Machine-learning estimates, not calculations

estimated r2SCAN predicts that the La interstitial in charge state +1 in β-Si3N4 has a long-range migration barrier of 0.33 eV.

ML-estimated HSE06 gives a complex of Ge replacing a C atom and an O_i interstitial in diamond (C) a fixed-charge binding energy (q = +1) of 0.27 eV.

ML-r2SCAN predicts that Ni(i)(+1) in SiC (space group P63mc) (4H) has a migration enthalpy of 1.63 eV.

ML-predicted HSE06 gives silicon on the molybdenum site next to a molybdenum vacancy in 2H-MoS2 (remark: shallow levels aren't counted) a 0/-1 ionization level above the VBM of 0.21 eV.

ML-predicted HSE06 gives Cu at an interstitial site and the Na-on-In substitution side by side in bixbyite In2O3 (space group Ia-3) a complex binding energy, Na_In(-2) + Cu_i(+2) → Na_In–Cu_i(0) of 2.52 eV.

estimated HSE06 gives a complex of one Al atom in place of a host Si atom and Y on the Si sublattice at nearest-neighbour separation in zircon (ZrSiO4) (remark: shallow levels aren't counted) a thermodynamic charge transition level (-1/-2) from the valence band of 1.47 eV.

surrogate r2SCAN gives B substituting Ni and migrating via a Ni vacancy in fcc Ni a rate-limiting migration barrier of 1.12 eV.

ML-estimated HSE06 predicts that the Mn_Ga substitutional defect paired with substitutional Ge on the Ga site at nearest-neighbour distance in wurtzite GaN (remark: shallow levels aren't counted) has a (+2/+1) level measured from the valence band maximum of 0.41 eV.

ML-predicted HSE06 predicts that substitutional Mo on the Hf sublattice paired with a vacant Hf site in monoclinic HfO2 has a reaction energy gain for Mo_Hf(0) + v_Hf(-4) → Mo_Hf–v_Hf(-4) of 0.22 eV.

ML-HSE06 predicts that Mo on Ga's site next to N on O's site in beta-Ga2O3 (remark: shallow levels aren't counted) has a transition level above valence band (+1/0) of 2.61 eV.

ML-estimated HSE06 predicts that the Na_Ga-Na_Ga complex in zinc-blende GaAs (space group F-43m) (remark: shallow levels aren't counted) has a transition level below conduction band (-2/-3) of 0.6 eV.

ML-predicted HSE06 gives the 1NN complex of substitutional Sc on the B site with Sc substituting for B in BN (space group F-43m) (remark: shallow levels aren't counted) a thermodynamic charge transition level (0/-1) from the valence band of 5.75 eV.

ML-HSE06 gives substitutional Si on the Zr site as a nearest neighbour of Be on the Zr sublattice in monoclinic ZrO2 (remark: shallow levels aren't counted) a transition level for 0/-2 relative to the VBM of 1.59 eV.

surrogate HSE06 predicts that the Li_Al substitutional defect adjacent to the In-on-Al substitution in α-Al2O3 has a binding energy (positive if they attract) (Fermi level at mid-gap) of 0.13 eV.

estimated HSE06 gives a nearest-neighbor pair of a Cr_i interstitial and a cobalt atom at an interstitial site in silicon a binding energy of the pair in charge state +1 of 0.58 eV.

surrogate HSE06 predicts that Fe replacing a Hf atom paired with Ta at a Zr site in HfZrO4 (space group Pc) (an ordered alloy) (remark: shallow levels aren't counted) has a transition level for -1/-2 relative to the VBM of 4.99 eV.

ML-HSE06 predicts that a vacancy on the Be sublattice next to Y occupying one Be site in wurtzite BeO (space group P63mc) has an energy gain upon Y_Be(+1) + v_Be(0) → Y_Be–v_Be(+1) of 1.58 eV.

ML-HSE06 predicts that substitutional Fe on the Si sublattice paired with Ga in place of one Si atom in α-quartz SiO2 (remark: shallow levels aren't counted) has a E(-1/-2) − E_VBM of 3.65 eV.

ML-predicted HSE06 gives a single Al atom replacing Zn in the first coordination shell of substitutional Ga on the Zn site in zinc-blende ZnS an energy lowering upon pairing, Al_Zn(+1) + Ga_Zn(-1) → Al_Zn–Ga_Zn(0) of 0.59 eV.

ML-HSE06 predicts that Mn at a site normally held by Ti with Zr occupying one Ti site as its nearest neighbour in anatase TiO2 has a binding energy (positive if they attract) (Mn_Ti(+2) + Zr_Ti(0) → Mn_Ti–Zr_Ti(+2)) of -0.01 eV.

ML-estimated HSE06 predicts that an interstitial Cl atom in the first coordination shell of substitutional Ge on the Mg site in rock-salt MgO (remark: shallow levels aren't counted) has a ε(+2/+1) above the valence band maximum of 3.09 eV.

ML-HSE06 predicts that a complex of an extra, interstitial C atom and a F interstitial in zinc-blende GaP has a binding energy associated with C_i(+1) + F_i(-1) → C_i–F_i(0) of 1.39 eV.

surrogate HSE06 predicts that Cl occupying one N site next to Ti substituting for Al in wurtzite AlN (space group P63mc) has an energy gain upon Cl_N(0) + Ti_Al(0) → Cl_N–Ti_Al(0) of 1.46 eV.

estimated HSE06 gives As_int with charge +3 in YOF (space group R-3m) (rhombohedral) an energy barrier for diffusion (excluding formation) of 1.76 eV.